Predictions of a model fitted to DFT (not calculations)

We ran ML-r²SCAN on LaPrAlGaO6 in P2 and found that its CBM effective mass is 0.79 mₑ. We ran ML-r²SCAN on the (112) surface of TlPb5I4 in I4/m and found that its surface energy γ is 0.13 J/m2. When a-La0.57Ta0.43O1.93 is calculated with ML-r²SCAN+rVV10 (remark: a learned potential made the glass), the formation energy is -3.51 eV atom⁻¹. We ran ML-r²SCAN on SrNpZrO6 in P-31c and found that its CBM effective mass is 25.6 mₑ. When amorphous Ti0.6Ga0.4O1.1N0.47 on monolayer WSe2 is calculated with ML-r²SCAN with hybrid band edges (remark: a learned potential made the glass; this method failed a lab check), the Ec(Ti0.6Ga0.4O1.1N0.47) - Ec(WSe2) is -0.01 eV. We ran ML-r²SCAN+U on a (01-12)-oriented surface of AlFeCl6 in #148 (from the bulk band edges) and found that its VBM depth below vacuum is 8.54 eV. When SiTe2 in #72 is calculated with ML-HSE, the ε_inf is 6.89. We ran ML-r²SCAN on Zn4Rh5In in #166 and found that its E_form is -0.45 eV atom⁻¹. We ran ML-r²SCAN+U on a (111)-oriented surface of SrMnWO6 in #2 (from the bulk band edges) and found that its VBM depth below vacuum is 7.12 eV. When the Ru_{As} defect in KAsF6 in #166 is calculated with ML-HSE (remark: further charges may be stable), the (−/0) CTL above the VBM is 5.01 eV. When a-Al0.53Si0.33Ge0.14O1.73 is calculated with ML-r²SCAN (remark: a learned potential made the glass), the static dielectric constant is 6.50. When Sn on Fe's site in Fe2HgSnS4 in I-42m is calculated with ML-HSE (remark: further charges may be stable), the (0/+) CTL above the VBM is 0.99 eV.